Output of a DFT surrogate for known or invented materials (not calculations).

BaNbIn2Os4Pd3 (R3m); ML-DFT (r2SCAN); resistivity–mean free path product along the best axis 13.7 ×10⁻¹⁶ Ω m²
La8RhAgAu2 (P2/m); ML-DFT (r2SCAN); resistivity–mean free path product along the best axis 21.9 ×10⁻¹⁶ Ω m²
HfIn3Bi2Pd2Pt (P21); ML-DFT (r2SCAN); resistivity–mean free path product along the best axis 18.8 ×10⁻¹⁶ Ω m²
ScSnSbTe (R3m); ML-r²SCAN+rVV10; resistivity–mean free path product along the best axis 104 ×10⁻¹⁶ Ω m²
Sr3P2Co2 (C2/m); ML-DFT (r2SCAN); resistivity–mean free path product along the best axis 25.6 ×10⁻¹⁶ Ω m²
Ti2Ni2IrPtSb2 (C2); ML-DFT (r2SCAN); resistivity–mean free path product along the best axis 23.0 ×10⁻¹⁶ Ω m²
MnCr3Fe4Se16 (P4mm); ML-DFT (r2SCAN); resistivity–mean free path product along the best axis 40.2 ×10⁻¹⁶ Ω m²
La2Mg4AgW3 (P-4m2); ML-DFT (r2SCAN); resistivity–mean free path product along the best axis 16.5 ×10⁻¹⁶ Ω m²
Y3Zn4In2 (C2/m); ML-DFT (r2SCAN); resistivity–mean free path product along the best axis 13.7 ×10⁻¹⁶ Ω m²
Co2BiGaN (P4/mmm); ML-DFT (r2SCAN); resistivity–mean free path product along the best axis 16.3 ×10⁻¹⁶ Ω m²
Pd5AuIn6 (Cmmm); ML-DFT (r2SCAN); resistivity–mean free path product along the best axis 10.4 ×10⁻¹⁶ Ω m²
Si2Ag3Ga4Cr (P-4m2); ML-DFT (r2SCAN); resistivity–mean free path product along the best axis 13.5 ×10⁻¹⁶ Ω m²
Co2Rh9Zn (P4/mmm); ML-DFT (r2SCAN); resistivity–mean free path product along the best axis 7.7 ×10⁻¹⁶ Ω m²
Sc3Zn9Co3O (P1); ML-DFT (r2SCAN); resistivity–mean free path product along the best axis 21.5 ×10⁻¹⁶ Ω m²
BaGe10Bi (Pmmm); ML-DFT (r2SCAN); resistivity–mean free path product along the best axis 17.8 ×10⁻¹⁶ Ω m²
In7Al5 (Pmm2); ML-DFT (r2SCAN); resistivity–mean free path product along the best axis 7.8 ×10⁻¹⁶ Ω m²
Nd2Au5Al8B2 (Cmmm); ML-DFT (r2SCAN); resistivity–mean free path product along the best axis 13.3 ×10⁻¹⁶ Ω m²
MgHf4Pd (P4/mmm); ML-DFT (r2SCAN); resistivity–mean free path product along the best axis 14.6 ×10⁻¹⁶ Ω m²
Ga18Ag3PtRh2 (P4/mmm); ML-DFT (r2SCAN); resistivity–mean free path product along the best axis 12.5 ×10⁻¹⁶ Ω m²
Mn3CrMo8N8 (P63/mmc); ML-DFT (r2SCAN); resistivity–mean free path product along the best axis 17.6 ×10⁻¹⁶ Ω m²
SrAgInAl (Amm2); ML-DFT (r2SCAN); resistivity–mean free path product along the best axis 17.8 ×10⁻¹⁶ Ω m²
Ir2Ga (Cmcm); ML-DFT (r2SCAN); resistivity–mean free path product along the best axis 8.4 ×10⁻¹⁶ Ω m²
V2PdRh5 (Fmmm); ML-DFT (r2SCAN); resistivity–mean free path product along the best axis 9.2 ×10⁻¹⁶ Ω m²
Y8CuAu2 (C2/m); ML-DFT (r2SCAN); resistivity–mean free path product along the best axis 27.3 ×10⁻¹⁶ Ω m²
CoCr3As4 (P2/m); ML-DFT (r2SCAN); resistivity–mean free path product along the best axis 17.6 ×10⁻¹⁶ Ω m²
Hf3RuPd4 (P4/mmm); ML-DFT (r2SCAN); resistivity–mean free path product along the best axis 13.9 ×10⁻¹⁶ Ω m²
La2Y3In4Ni7Ir3Au9 (I4/mmm); ML-DFT (r2SCAN); resistivity–mean free path product along the best axis 15.4 ×10⁻¹⁶ Ω m²
Ba2IrRh3Y4 (P-4m2); ML-DFT (r2SCAN); resistivity–mean free path product along the best axis 21.7 ×10⁻¹⁶ Ω m²
Cu5Ge2 (C2/c); ML-DFT (r2SCAN); resistivity–mean free path product along the best axis 9.4 ×10⁻¹⁶ Ω m²
Ta2Nb3In (P4/mmm); ML-DFT (r2SCAN); resistivity–mean free path product along the best axis 8.9 ×10⁻¹⁶ Ω m²
Yb4HfNb2Te4S8 (Pm); ML-r²SCAN+rVV10; resistivity–mean free path product along the best axis 45.8 ×10⁻¹⁶ Ω m²
TaGe2Au (P4/mmm); ML-DFT (r2SCAN); resistivity–mean free path product along the best axis 18.2 ×10⁻¹⁶ Ω m²